# Estimates from a network trained on simulations for materials that may not exist (not simulated directly)

Calculations on amorphous aluminum lanthanum tantalum silicon oxide (La/(Al+La+Ta+Si) = 0.12, Ta/(Al+La+Ta+Si) = 0.08, Si/(Al+La+Ta+Si) = 0.07) with ML-HSE (remark: a learned potential made the glass) yield a predicted bandgap energy with band tails included of 5.35 eV.
Calculations on amorphous Ge–As–Se (47 at.% Ge, 6 at.% As and 47 at.% Se) with ML-r2SCAN+D3 (remark: a learned potential made the glass) yield a predicted electronic gap not counting tail states of 1.44 eV.
Calculations on amorphous Ge–Sb–Te (25 at.% Ge, 34 at.% Sb and 41 at.% Te) with ML-r2SCAN+D3 (remark: a learned potential made the glass) yield a predicted electronic gap not counting tail states of 0.94 eV.
Calculations on amorphous tantalum yttrium silicon oxide (Y/(Ta+Y+Si) = 0.34, Si/(Ta+Y+Si) = 0.07) with ML-r²SCAN (remark: a learned potential made the glass) yield a predicted bandgap energy with band tails included of 3.86 eV.
Calculations on amorphous TeAlScON (26.8 at.% Te, 9.7 at.% Al, 2.3 at.% Sc, 39.7 at.% O and 21.4 at.% N) with ML-HSE (remark: a learned potential made the glass) yield a predicted bandgap energy with band tails included of 2.73 eV.
With ML-HSE, we obtain for amorphous magnesium scandium titanium oxide (Sc/(Mg+Sc+Ti) = 0.38, Ti/(Mg+Sc+Ti) = 0.08) (remark: a learned potential made the glass) a predicted bandgap energy with band tails included of 4.63 eV.
With ML-r2SCAN+D3, we obtain for amorphous Sb4S15Ga2Se79 (remark: a learned potential made the glass) a predicted electronic gap not counting tail states of 1.53 eV.
With ML-HSE, we obtain for amorphous Si–As–Te (3 at.% Si, 65 at.% As and 32 at.% Te) (remark: a learned potential made the glass) a predicted electronic gap not counting tail states of 1.45 eV.
With ML-HSE, we obtain for amorphous Si–Sb–S (16 at.% Si, 34 at.% Sb and 50 at.% S) (remark: a learned potential made the glass) a predicted electronic gap not counting tail states of 2.14 eV.
With ML-r²SCAN, we obtain for amorphous silicon scandium aluminum oxide (Sc/(Si+Sc+Al) = 0.14, Al/(Si+Sc+Al) = 0.13) (remark: a learned potential made the glass) a predicted bandgap energy with band tails included of 4.47 eV.
Calculations on amorphous La74Mg26 oxynitride with 13% N with ML-HSE (remark: a learned potential made the glass) yield a predicted bandgap energy with band tails included of 3.42 eV.
Calculations on amorphous S24Ge14Te62 with ML-HSE (remark: a learned potential made the glass) yield a predicted electronic gap not counting tail states of 1.48 eV.
Calculations on amorphous Ge–Si–Se (17 at.% Ge, 7 at.% Si and 76 at.% Se) with ML-HSE (remark: a learned potential made the glass) yield a predicted electronic gap not counting tail states of 2.44 eV.
Calculations on amorphous Ge–Si–Sb–Te (14 at.% Ge, 12 at.% Si, 13 at.% Sb and 61 at.% Te) with ML-HSE (remark: a learned potential made the glass) yield a predicted electronic gap not counting tail states of 1.40 eV.
With ML-HSE, we obtain for amorphous Mg64Al29Ta7 oxide (remark: a learned potential made the glass) a predicted bandgap energy with band tails included of 4.76 eV.
With ML-r²SCAN, we obtain for amorphous Ge89Ta11 oxide (remark: a learned potential made the glass) a predicted bandgap energy with band tails included of 3.87 eV.